Estimated by a model fitted to DFT

BN (boron nitride) (space group F-43m, #216), cobalt hopping between interstitial positions, zinc-blende, net charge 0
functional: estimated hybrid DFT (HSE06)
migration barrier: 0.77 eV

diamond-cubic germanium (space group Fd-3m, #227), gallium–chromium complex (Ga_Ge–Cr_i)
functional: estimated hybrid DFT (HSE06)
E_bind (isolated defects minus complex) for p-type limit, E_F = E_v: 0.81 eV

β-silicon carbide, scandium–titanium complex (Sc_Si–Ti_Si)
functional: estimated hybrid DFT (HSE06)
E_bind (isolated defects minus complex) for neutral defects: 0.06 eV

α-alumina (space group R-3c, #167), yttrium–hydrogen complex (Y_Al–H_i)
functional: ML-estimated hybrid DFT (HSE06)
E_bind (isolated defects minus complex) for neutral defects: 0.13 eV

La2O3 (lanthanum oxide) (space group P-3m1, #164), selenium hopping between interstitial positions, hexagonal, doubly negative
functional: surrogate DFT (r2SCAN)
migration barrier: 0.98 eV

cubic scandium oxide, magnesium–strontium complex (Mg_Sc–Sr_Sc)
functional: ML-hybrid DFT (HSE06)
E_bind (isolated defects minus complex) for n-type limit, E_F = E_c: -0.09 eV

cubic zinc selenide, arsenic–fluorine complex (As_Se–F_Se)
functional: surrogate hybrid DFT (HSE06)
E_bind (isolated defects minus complex) for n-type limit, E_F = E_c: 0.32 eV

monoclinic hafnium oxide (space group P2_1/c, #14), rhenium–vacancy complex (Re_Hf–V_Hf)
functional: surrogate hybrid DFT (HSE06)
E_bind (isolated defects minus complex) for Re_Hf^2+ + V_Hf^0 -> (Re_Hf–V_Hf)^2+: 0.88 eV